formula; functional; remark; electron barrier [eV]
Cd on AlGaN2(0001); ML-r2SCAN with HSE06 band edges; this method failed a lab check; 1.44
La5Si3/4H-SiC(000-1); ML-r2SCAN with HSE06 band edges; this method failed a lab check; 2.05
HfSn on InAlP2(001); ML-r2SCAN with HSE06 band edges; this method failed a lab check; 1.01
WN/ZnSe(001); ML-r2SCAN with HSE06 band edges; this method failed a lab check; 1.22
NbS/O-terminated diamond(001); ML-r2SCAN with HSE06 band edges; this method failed a lab check; 2.90
NbGe2/GaP(001); ML-r2SCAN with HSE06 band edges; this method failed a lab check; 1.18
ErAs/H-terminated diamond(001); ML-r2SCAN with HSE06 band edges; "this method failed a lab check; 4f levels left out"; 4.05
ZrCr2 on AlN(000-1); ML-r2SCAN with HSE06 band edges; this method failed a lab check; 1.73